Within an ML model of the study of adsorption in HSE06+D4 (starting from r2SCAN+rVV10's structures), the (101) surface of TiPtSi (Pnma) is found to have a S* adsorption energy ΔE_ads (hybrid DFT, HSE06+D4) of -2.79 eV.
TiInSe₂ (10-10) (P-6m2) was studied in ML-DFT-r2SCAN, where its fluorine adsorption energy calculated with the r²SCAN functional equals -1.53 eV.
Pd₂W (0001) (P6₃/mmc) was studied in ML-RPBE, where its C adsorption energy (RPBE) equals 2.88 eV.
Within ML-RPBE, the (11-20) surface of AgInTe2 (R3m) is found to have an E_ads of CH₃ (RPBE) of 1.19 eV.
RuO₃ (10-10) (P6₃22) was studied in ML-RPBE, where its E_ads of COOH (RPBE) equals -0.33 eV.
SnNi₁₀In₁₆MgCe₂ (102) (Amm2) was studied in ML-RPBE, where its E_ads of OH (RPBE) equals -1.01 eV.
Within ML-RPBE, Tc₅Mo₂Ge₂ (001) (I4/mmm) is found to have an E_ads of CO (RPBE) of -0.89 eV.
Within ML-RPBE, K₂S₃ (201) (Pnma) is found to have a S adsorption energy (RPBE) of 0.21 eV.
Within an ML model of the study of adsorption in HSE06+D4 (starting from r2SCAN+rVV10's structures), SnZnBa₂N (10-1) (P2₁/m) is found to have an O* adsorption energy ΔE_ads (hybrid DFT, HSE06+D4) of -0.56 eV.
The (001) surface of NiGaCrO4 (P42mc) was studied in ML-DFT-r2SCAN, where its hydrogen adsorption energy calculated with the r²SCAN functional equals -0.32 eV.
The (610) surface of Mn2Al2Zn4MoPd24 (P21/m) was studied in ML-RPBE, where its C adsorption energy (RPBE) equals 2.49 eV.
V₂UO₆ (0001) (P-31m) was studied in an ML model of the study of adsorption in HSE06+D4 (starting from r2SCAN's structures), where its H* adsorption energy ΔE_ads (hybrid DFT, HSE06+D4) equals -0.55 eV.
The (111) surface of In3BP4 (P-43m) was studied in an ML model of the study of adsorption in HSE06 (starting from r2SCAN's structures), where its HSE06 adsorption energy of CO equals -0.79 eV.
Within an ML model of the study of adsorption in HSE06+D4 (starting from r2SCAN's structures), NiTiP₂O₈ (2-1-13) (R3) is found to have a HSE06-D4 adsorption energy of OH of 1.35 eV.
TiZrAlAgTe₆ (100) (P1) was studied in ML-RPBE, where its H adsorption energy (RPBE) equals 0.58 eV.
Within ML-RPBE, Pt₃Ni₆LaCa₂ (10-10) (R-3m) is found to have a H adsorption energy (RPBE) of -0.72 eV.